Rough figures, taken from calculations and perturbed at random

When Hf migration by the interstitial mechanism in CaF2 (space group Fm-3m) (fluorite-type, charge +4) is calculated with approximate r²SCAN (remark: 3 of the search's elastic bands or relaxations gave no result, which could hide a lower path; In r2SCAN a form with the displaced host atom further from the guest, or the host further rearranged, lies up to 0.7 eV below the lowest compact form; The r2SCAN search in 324 sites also met a path whose top is at only about 2.3 eV), the energy barrier for three-dimensional migration is 3.1 eV.